At the ML-HSE06 + SOC level, In0.25Ga0.75As/In0.3125Ga0.6875As on In0.625Al0.375As(001) (remark: this method failed a lab check) shows an electron barrier from the first layer into the second of 0.0 eV. According to ML-r2SCAN+rVV10, the Pd (001)–Li2CO3 (001) (zabuyelite type) interface (remark: this method failed a lab check) has a work of separation of 0.5 J/m². According to ML-RPBE, the (310) surface of Hf4YAs6 in Cmcm, #63 has an adsorption energy of Cl by RPBE of -2.0 eV. At the ML-r²SCAN level, the (21-31) surface of Nd6ReO12 in R-3 shows a surface energy of 0.9 J/m2. According to ML-HSE06 + SOC, the In0.1875Al0.3125Ga0.5As/Al0.25Ga0.75As0.75Sb0.25 heterojunction on GaAs(110) (remark: this method failed a lab check) has a hole barrier from the first layer into the second of -0.4 eV. According to ML-r2SCAN+rVV10, monolayer ZrS3 on ZrSiS has a unrelaxed work of separation of 0.3 J/m². At the ML-r²SCAN level, MgV2Zn2Ge2Pt2 in P-6m2, #187 shows an estimated band gap of 0.0 eV. At the ML-r²SCAN level, a dilute Mn solute in Cu in Fm-3m shows a heat of solution from its element of 0.2 eV. According to ML-r2SCAN+rVV10 with HSE06 band edges, an Au (111) contact to 1L-WSSe (S side down) (remark: this method failed a lab check) has an electron barrier of 0.6 eV. At the ML-r2SCAN+rVV10 with HSE06 band edges level, monolayer BiOCl on NiTe2 (remark: this method failed a lab check) shows an electron barrier of 0.0 eV. According to ML-r²SCAN, BaPd2Au3 in P6/mmm has a bulk modulus of 106 GPa. At the ML-r²SCAN level, amorphous Si68Te26Mg6 oxide (remark: a learned potential made the glass) shows a static dielectric constant of 6.7. According to ML-r²SCAN, the (0001) surface of Mg2HfPt3 in P-3m1 has a surface energy of 1.3 J/m2. At the ML-r²SCAN level, Zn8TeSe7 in P213 shows a mean linear thermal expansion at 300 K of 8 ppm/K. According to ML-r²SCAN, the ZrRu/4H-SiC (0001) interface has an interface energy of 1.9 J/m². At the ML-r2SCAN+rVV10 level, Mg2DyCaCsSe5 in P21/c, #14 shows a shear modulus of 21 GPa.